These calculated values have been blurred a little, so none is exact

The Au_Si-Li_i complex in diamond cubic Si (space group Fd-3m) was studied in approximate HSE06, where its location of ε(0/-1) above the valence band edge equals 0.69 eV. Interstitial F in crystalline InGaZnO4, with Ga and Zn ordered in rows was studied in approximate HSE06 (remark: F_i(+1) can rearrange into a lower defect; F_i can rearrange into a lower defect), where its ε(+1/0) referenced to the valence band edge equals 1 eV. A hydrogen atom at an interstitial site beside substitutional boron on the carbon sublattice in 4H-SiC was studied in approximate HSE06, where its thermodynamic charge transition level (0/-2) from the valence band equals 2.69 eV. Oxygen at a nitrogen site next to a Si_Al substitution in wurtzite AlN was studied in approximate HSE06, where its thermodynamic charge transition level (+2/0) from the valence band equals 4.21 eV. Within approximate HSE06, one Al atom in place of a host Si atom with the Ge_Si substitutional defect as its nearest neighbour in beta-Si3N4 (space group P63/m) is found to have a transition level above valence band (0/-1) of 0.94 eV. A nearest-neighbor pair of interstitial Na and substitutional Mg on the Si sublattice in α-quartz SiO2 was studied in approximate HSE06, where its (0/-1) level measured from the valence band maximum equals 2.62 eV. Within approximate HSE06, the nearest-neighbour pair of one C atom in place of a host Ga atom and the Ga vacancy in wurtzite GaN is found to have a thermodynamic +2/+1 level above the valence band of 0.82 eV. A nitrogen atom occupying an oxygen site next to tantalum at a zirconium site in monoclinic ZrO2 (space group P21/c) was studied in approximate HSE06, where its transition level above valence band (+3/0) equals 1.56 eV. Al on Zr's site next to W on Hf's site in Hf0.5Zr0.5O2 in hafnia's polar orthorhombic form, with Hf and Zr in alternate (001) planes was studied in approximate HSE06, where its ε(0/-1) − E_V equals 4.12 eV. Within approximate HSE06, the nearest-neighbour pair of substitutional F on the O site and C on the O sublattice in bixbyite In2O3 (remark: C_O–F_O(+7) may not be converged; the host may rearrange around C_O–F_O(+5); C_O–F_O(+5) may not be converged) is found to have a ε(+7/+5) − E_V of 0.58 eV. Nitrogen in place of one oxygen atom in rhombohedral LaAlO3 (space group R-3c) was studied in approximate HSE06, where its thermodynamic charge transition level (+4/+3) from the valence band equals -0.19 eV.